Surrogate-model predictions

Calculations on a nearest-neighbor Li_{i}–Li_{i} pair in monoclinic Ga2O3 with estimated hybrid DFT (HSE06) yield a binding energy (positive if they attract) (Fermi level at the host's own trapped hole's level) of -0.19 eV.

With estimated hybrid DFT (HSE06), we obtain for a nearest-neighbor Si_{P}–Ta_{Ga} pair in zinc-blende GaP (space group F-43m) (remark: shallow levels aren't counted) a transition level above valence band (0/-1) of 1.79 eV.

With estimated hybrid DFT (HSE06), we obtain for Hf on Si's site next to Li on Si's site in α-quartz SiO2 (space group P3221) (remark: shallow levels aren't counted) a transition level above valence band (+1/0) of 1.57 eV.

Calculations on Si on Sn's site next to interstitial Cl in rutile SnO2 (space group P42/mnm) with surrogate hybrid DFT (HSE06) yield a binding energy (positive if they attract) (Si_Sn(+1) + Cl_i(+2) → Si_Sn–Cl_i(+3)) of 0.6 eV.

Calculations on interstitial Ag (Ag_{i}) diffusion in hexagonal La2O3 (doubly positive) with estimated DFT (r2SCAN) yield a migration barrier of 1.11 eV.

With ML-predicted hybrid DFT (HSE06), we obtain for a nearest-neighbor Mg_{Zr}–Be_{i} pair in monoclinic O2Zr (space group P2_1/c) a binding energy (positive if they attract) (Mg_Zr(-2) + Be_i(0) → Mg_Zr–Be_i(-2)) of 0.51 eV.

With ML-predicted hybrid DFT (HSE06), we obtain for Ca migration by the interstitial mechanism in BN (space group F-43m) (zinc-blende, charge +2) a migration barrier of 1.99 eV.

Calculations on interstitial Co next to interstitial O in diamond cubic Si (space group Fd-3m) with surrogate hybrid DFT (HSE06) yield a binding energy (positive if they attract) (between neutral defects) of 0.39 eV.

Calculations on C on N's site next to Li on Si's site in beta-Si3N4 (space group P63/m) with surrogate hybrid DFT (HSE06) (remark: shallow levels aren't counted) yield a transition level above valence band (+3/+2) of 0.09 eV.

Calculations on an As dopant on a C site neighboring a vanadium dopant on a Si site in 4H-CSi with surrogate hybrid DFT (HSE06) (remark: shallow levels aren't counted) yield a transition level above valence band (+2/+1) of 0.66 eV.

Calculations on a nearest-neighbor Sb_{Zn}–Sn_{Zn} pair in wurtzite OZn with ML-hybrid DFT (HSE06) yield a binding energy (positive if they attract) (between neutral defects) of 0.2 eV.

Calculations on a nearest-neighbor Y_{Hf}–Hf_{i} pair in HfO2 (space group Pca2_1) with surrogate hybrid DFT (HSE06) (remark: shallow levels aren't counted) yield a transition level above valence band (-3/-4) of 5.95 eV.

Calculations on a nearest-neighbor Zr_{Hf}–H_{i} pair in HfO4Zr (space group Pc) (ordered arrangement of the alloy atoms) with estimated hybrid DFT (HSE06) yield a binding energy (positive if they attract) (Zr_Hf(0) + H_i(-1) → Zr_Hf–H_i(-1)) of 0.23 eV.

Calculations on a nearest-neighbor Lu_{Mg}–O_{Mg} pair in MgO (space group Fm-3m) with surrogate hybrid DFT (HSE06) yield a binding energy (positive if they attract) (Lu_Mg(+1) + O_Mg(-3) → Lu_Mg–O_Mg(-2)) of 2.09 eV.

Calculations on a H interstitial defect neighboring B on the Zn site in IGZO (space group P2/m) (an ordered alloy) with estimated hybrid DFT (HSE06) yield a binding energy (positive if they attract) (B_Zn(+1) + H_i(+1) → B_Zn–H_i(+2)) of 0.19 eV.

Calculations on interstitial I (I_{i}) diffusion in bixbyite O3Y2 (singly negative) with surrogate DFT (r2SCAN) yield a migration barrier of 1.49 eV.